Surrogate-model predictions for known or invented materials (not simulated directly)

ML-HSE06 predicts that Sr2Rb2O3 (I213) has a magnetic moment of 0.000 μB/atom.

ML-r²SCAN + spin-orbit coupling predicts that Na4WO2(SO3)3 (Cc) has a conduction-band spin splitting of 2.2 meV.

ML-r²SCAN predicts that VCoB (P-62m) has an elastic constant C33 of 439 GPa.

ML-r²SCAN+U gives Sr10NiFe4Mo5O30 (P1) a density-of-states mass m_d* for holes of 6.3 m0.

ML-r²SCAN shifted to the HSE06 gap predicts that Sc6Co3Ge2Sb2S19 (P-1) has an estimated blueshift of the absorption onset from the bandgap of 0.136 eV.

ML-r²SCAN gives NiMnTa (Imma) a cohesion energy calculated with SO coupling of 5.33 eV/atom.

ML-r²SCAN with HSE06 band edges gives Y replacing O (YO) in Ra3B2O6 (R-3c) (remark: further charges may be stable) a (−/0) CTL below the CBM of 0.98 eV.

ML-r²SCAN predicts that V12Al5MnTi2 (P4mm) has a FM stabilisation energy against the most favourable competing order of -51 meV per magnetic atom.